Surrogate-model predictions

compound, functional, remark, result
P-3m1 Ta2C(0001) on Ccce AuSn4(001), estimated r²SCAN+rVV10, -, work of separation (WoS) 2.89 J m⁻²
molybdenum mononitride (11-20) (P6_3mc) deposited on aluminum(110) (Fm-3m), estimated r²SCAN+rVV10, -, work of separation (WoS) 3.28 J m⁻²
titanium diselenide (0001) (P-3m1) deposited on tantalum borate (100) (I4_1/amd), estimated r²SCAN+rVV10, this method failed a lab check: work of separation, work of separation (WoS) 0.31 J m⁻²
cobalt aluminide (110) coating on Al-terminated lithium aluminate (101) (γ-LiAlO2 structure), estimated r²SCAN+rVV10, this method failed a lab check: a work of adhesion's change between two substrates, interfacial cleavage energy 1.59 J m⁻²
CuAl(11-2) (C2/m) deposited on Ca2AsI(10-14) (R-3m), estimated r²SCAN+rVV10, this method failed a lab check: work of separation, work of separation (WoS) 0.99 J m⁻²
Al5C3N(0001) (P6_3/mmc) deposited on germanium telluride (11-20) (R3m), estimated r²SCAN+rVV10, -, work of separation (WoS) 0.5 J m⁻²
titanium(0001) (P6_3/mmc) deposited on Zr2InN(0001) (P6_3/mmc), estimated r²SCAN+rVV10, -, work of separation (WoS) 4.06 J m⁻²
Hf2N2S(0001) (P-3m1) deposited on magnesium chloride (0001) (P-3m1), estimated r²SCAN+rVV10, -, work of separation (WoS) 0.34 J m⁻²
magnesium tantalate (100) (P4_2/mnm) deposited on thorium oxytelluride (001) (P4/nmm), estimated r²SCAN+rVV10, -, work of separation (WoS) 0.26 J m⁻²
CaCd2As2(10-11) (P-3m1) deposited on rubidium manganese fluoride (100) (Pm-3m), estimated r²SCAN+rVV10, -, work of separation (WoS) 0.79 J m⁻²
P-3m1 MgI2(0001) on Fm-3m YN(100), estimated r²SCAN+rVV10, -, work of separation (WoS) 0.31 J m⁻²
lithium(100) (Im-3m) deposited on gallium arsenate (01-12) (P3_121), estimated r²SCAN+rVV10, this method failed a lab check: work of separation, work of separation (WoS) 2.76 J m⁻²
rhodium(110) (Fm-3m) deposited on tin(100) (I4_1/amd), estimated r²SCAN+rVV10, -, work of separation (WoS) 3.72 J m⁻²
tungsten disilicide (001) (I4/mmm) deposited on Ti3AlC(100) (Pm-3m), estimated r²SCAN+rVV10, -, work of separation (WoS) 3.64 J m⁻²
I-42d AgInTe2(110) on P42/mnm MgF2(110), estimated r²SCAN+rVV10, -, work of separation (WoS) 0.48 J m⁻²
molybdenum disilicide (101) (I4/mmm) deposited on FeAl6(100) (Cmcm), estimated r²SCAN+rVV10, -, work of separation (WoS) 2.71 J m⁻²